compound, functional, remark, hole barrier from the first layer into the second [eV]
interface of Ga0.6875In0.3125As with Al0.9375In0.0625Sb grown on In0.25Ga0.75As(001), ML-HSE06 with spin–orbit coupling, this method failed a lab check, -0.6
Zn0.8125Mg0.1875Se/InP on InSb(001), ML-HSE06 with spin–orbit coupling, this method failed a lab check, -0.4